Estimates from a network trained on simulations (not simulated directly)

When HfGeF6 (P212121) is calculated with ML-r2SCAN+rVV10, the hydrostatic bulk modulus is 27 GPa.

We ran ML-DFT-r2SCAN on YNi<sub>2</sub>Si (Pnma, #62) and found that its hydrostatic bulk modulus is 135 GPa.

When Ti<sub>2</sub>IrS<sub>6</sub> (C2/m, #12) is calculated with ML-r2SCAN+rVV10, the hydrostatic bulk modulus is 33 GPa.

When Ba<sub>2</sub>YMnO<sub>6</sub> (Fm-3m, #225) is calculated with ML-r2SCAN+U, the hydrostatic bulk modulus is 142 GPa.